Estimated by a model fitted to DFT

| compound | functional | remark | work of separation (WoS) [J/m^2] |
|---|---|---|---|
| V$_{3}$Si (100)/CuAu$_{3}$ (100) junction | ML-r2SCAN+rVV10 | - | 3.72 |
| TiSi$_{2}$ (010) [Fddd]/Al (100) junction | ML-r2SCAN+rVV10 | - | 2.4 |
| P-6m2 WC(10-10) on Pnma Ca2Sn(001) | ML-r2SCAN+rVV10 | this method failed a lab check: work of separation | 2.09 |
| Cu$_{2}$GeTe$_{3}$ (101)/PdGa (111) junction | ML-r2SCAN+rVV10 | - | 2.03 |